# Machine-learning estimates for real and hypothetical materials

Formula, Theory, Remark, Electron barrier [eV]
Ta0.7Ge0.3O2.35 on a 4H-SiC substrate, ML-r²SCAN with hybrid band edges, a learned potential made the glass; this method failed a lab check, 0.60
Sc0.8Sm0.2O0.91N0.39 on a GaN substrate, ML-r²SCAN with hybrid band edges, a learned potential made the glass; this method failed a lab check; 4f levels left out, 1.04